Compound & Symmetry & Method & Shear modulus [GPa] \\
\hline
Ni4Zn2As & P4/mmm & ML-r2SCAN & 47.8 \\
CuAs₂O₆ & No. 16 & ML-r2SCAN+U & 63 \\
FAl₂VO₆ & No. 14 & ML-r2SCAN+U & 112 \\
YAuGeTe3 & P6222 & ML-r2SCAN & 21.4 \\
ScPt2Ir7 & Aea2 & ML-r2SCAN & 146 \\
Ti3InC & Pm-3m & ML-r2SCAN & 99 \\
Mg₅Te₄Se & No. 36 & ML-r2SCAN+rVV10 & 13.5 \\
Sr₆Ag₂BiAs₆ & No. 99 & ML-r2SCAN+rVV10 & 26.4 \\
Sc₇C₂Cl₁₀ & No. 6 & ML-r2SCAN+D4 & 23.9 \\
Y2ZnGe2 & P4/mbm & ML-r2SCAN & 55 \\
Y₂CSe & No. 194 & ML-r2SCAN & 74 \\
Cs₂Pd₂F₇ & No. 5 & ML-r2SCAN & 10.9 \\
TiRuSn & P-62m & ML-r2SCAN & 64 \\
SrAl2ON2 & P21/c & ML-r2SCAN+rVV10 & 77 \\
Sr2Nb10ReSi6C3 & Pnma & ML-r2SCAN & 90 \\
Te₂AsP & No. 99 & ML-r2SCAN & 14.9 \\
Sr₉Mg₆FeNi₃Ir₂ & No. 10 & ML-r2SCAN & 16.9 \\
BaCuSi & No. 64 & ML-r2SCAN & 23.7 \\
Sc₈RhZn₂ & No. 12 & ML-r2SCAN & 32.8 \\
CaGaF5 & C2/c & ML-r2SCAN & 34.0 \\
Sr₃Nb₇Ga₉O₂₇ & No. 121 & ML-r2SCAN & 71 \\
LaNi₄Ag & No. 216 & ML-r2SCAN & 49 \\
LaHgO₂Cl & No. 2 & ML-r2SCAN & 19.9 \\
Zn₄B₆O₁₂S & No. 217 & ML-r2SCAN & 94 \\
Ag₃In₈Ga & No. 221 & ML-r2SCAN & 16.7 \\
BeNiSn₂P₄ & No. 82 & ML-r2SCAN+rVV10 & 42.2 \\
Mn9Zn3Ni4Ir12Ru4 & P-6m2 & ML-r2SCAN & 109 \\
Y₂AsAl & No. 166 & ML-r2SCAN & 38.5 \\
BaMg4In & Cmcm & ML-r2SCAN & 20.2 \\
BiMnSbO₅ & No. 38 & ML-r2SCAN+U & 50 \\
Ga₈Fe₄N₃ & No. 148 & ML-r2SCAN & 58 \\
Dy₄Cu₄Sb₃As₃O₂ & No. 35 & ML-r2SCAN & 43.3 \\